| Formula | Symmetry | Method | Remark | ω_max(Γ) [1/cm] |
|---|---|---|---|---|
| TlScSeS | R3m, rhombohedral | ML-r2SCAN+rVV10 | without LO-TO splitting | 296 |
| titanium iridium oxide (Ti3Ir2O11) | P3121, trigonal | ML-r2SCAN meta-GGA | without LO-TO splitting | 820 |
| ordered HgTe0.25S0.75 | Pmn21, orthorhombic | ML-r2SCAN+rVV10 | without LO-TO splitting | 270 |
| anhydrous magnesium oxalate | I41/acd, tetragonal | ML-r2SCAN+U | without LO-TO splitting | 1718 |
| intermetallic ScCu4In | F-43m, cubic | ML-r2SCAN meta-GGA | without LO-TO splitting | 294 |
| ordered Hf0.25Zr0.75As | P3m1, trigonal | ML-r2SCAN meta-GGA | without LO-TO splitting | 271 |
| Al3Zn2Fe3Ni6 | P63mc | ML-r2SCAN meta-GGA | without LO-TO splitting | 356 |
| hexagonal pentamolybdenum trisilicide | - | ML-r2SCAN meta-GGA | without LO-TO splitting | 440 |
| barium dibromide | Pnma, orthorhombic | ML-r2SCAN+rVV10 | without LO-TO splitting | 141 |
| Mo2Se3O | P-6m2 | ML-r2SCAN+rVV10 | without LO-TO splitting | 543 |
| AgInZnF6 | Pnma | ML-PBE0 | without LO-TO splitting | 526 |
| indium tin selenide (In4SnSe4) | Pa-3, cubic | ML-r2SCAN+rVV10 | without LO-TO splitting | 222 |
| C10H15NO2 | P-1 | ML-r2SCAN meta-GGA | without LO-TO splitting | 3195 |
| Cu3TaTe2S2 | Cmm2, orthorhombic | ML-r2SCAN meta-GGA | without LO-TO splitting | 401 |
| KGeIO6 | P312, trigonal | ML-HSE06 hybrid DFT | without LO-TO splitting | 738 |
| Ag3TeF8 | C222, orthorhombic | ML-r2SCAN meta-GGA | without LO-TO splitting | 504 |
| rubidium terbium sulfide (RbTbS2) | R-3m, rhombohedral | ML-r2SCAN+rVV10 | without LO-TO splitting | 276 |
| lithium iodate | R3c, rhombohedral | ML-r2SCAN meta-GGA | without LO-TO splitting | 812 |
| magnesium nickel tungsten oxide (Mg2NiWO6) | R3, rhombohedral | ML-r2SCAN+U+rVV10 | without LO-TO splitting | 830 |
| barium manganese titanium oxide (Ba4MnTiO8) | Cmmm, orthorhombic | ML-r2SCAN+U | without LO-TO splitting | 649 |
| niobium indium carbide (Nb12In6C11) | I4/mmm, tetragonal | ML-r2SCAN meta-GGA | without LO-TO splitting | 777 |
| cesium yttrium calcium sulfide (CsYCaS3) | Cmcm, orthorhombic | ML-r2SCAN+rVV10 | without LO-TO splitting | 322 |
| CaZr2Ti3Bi2O14 | Cm, monoclinic | ML-r2SCANh | without LO-TO splitting | 846 |
| Ca2SnO2S2 | C2/m, monoclinic | ML-r2SCAN meta-GGA | without LO-TO splitting | 615 |
| LiBa2BrO6 | Fm-3m, cubic | ML-r2SCAN meta-GGA | without LO-TO splitting | 676 |
| intermetallic Ba7SrMg16In16 | I4/mmm, tetragonal | ML-r2SCAN meta-GGA | without LO-TO splitting | 251 |
| Sr4Ti3O10 | I4/mmm | ML-r2SCAN meta-GGA | without LO-TO splitting | 722 |
| barium indium silicide (Ba6InSi2) | Immm, orthorhombic | ML-r2SCAN meta-GGA | without LO-TO splitting | 219 |
| LiTbGe | P-62m | ML-r2SCAN meta-GGA | without LO-TO splitting | 394 |
| BZnSe2 | Pnma, orthorhombic | ML-r2SCAN+rVV10 | without LO-TO splitting | 884 |
| lanthanum cerium zirconium oxide (La2CeZr8O21) | C2, monoclinic | ML-r2SCAN meta-GGA | without LO-TO splitting | 701 |
| radium manganese oxide (RaMnO3) | P63/mmc, hexagonal | ML-r2SCAN+U | without LO-TO splitting | 695 |